Predictions of a model fitted to DFT for known or invented materials.

ML-DFT (r2SCAN) run on tetragonal AlBa₂Mg₂Yb₂Zn₃ [P4mm] finished: reflectivity at 650 nm = 60 %
ML-DFT (r2SCAN) run on cubic Al₃MnNi₄ [Im3̄m] finished: reflectivity at 650 nm = 48 %
ML-DFT (r2SCAN) run on tetragonal Pt₂SnZr [P4/mmm] finished: reflectivity at 650 nm = 57 %
ML-DFT (r2SCAN) run on monoclinic B₂Co₃Ge₂Rh₃ [Pm] finished: reflectivity at 650 nm = 53 %
ML-DFT (r2SCAN) run on triclinic Ag₂Fe₂₁TaTc₂₈Zn₇ [P1] finished: reflectivity at 650 nm = 64 %
ML-DFT (r2SCAN) run on tetragonal CrMgW [I4mm] finished: reflectivity at 650 nm = 55 %
ML-DFT (r2SCAN) run on trigonal C₃Hf₂Ti [P3̄m1] finished: reflectivity at 650 nm = 45 %
ML-DFT (r2SCAN) run on monoclinic Ag₅Ga₂Rh₅ [C2/m] finished: reflectivity at 650 nm = 63 %
ML-DFT (r2SCAN) run on La3MgCu4Sn2Au8 [Pm-3] finished: reflectivity at 650 nm = 62 %
ML-DFT (r2SCAN) run on tetragonal AuNPtSc₂ [P4/mmm] finished: reflectivity at 650 nm = 48 %
ML-DFT (r2SCAN) run on Ac2ZnSbO6 [I4/m] finished: reflectivity at 650 nm = 11 %
ML-DFT (r2SCAN) run on orthorhombic MnScZn [Cmcm] finished: reflectivity at 650 nm = 55 %
ML-DFT (r2SCAN) run on orthorhombic AgAuK [Cmcm] finished: reflectivity at 650 nm = 45 %
ML-DFT (r2SCAN) run on CaTh3CoIr [Cmmm] finished: reflectivity at 650 nm = 58 %
ML-DFT (r2SCAN) run on rhombohedral Au₃Zn₄ [R3̄m] finished: reflectivity at 650 nm = 82 %
ML-DFT (r2SCAN) run on rhombohedral Ho₂Li₅ [R3̄m] finished: reflectivity at 650 nm = 70 %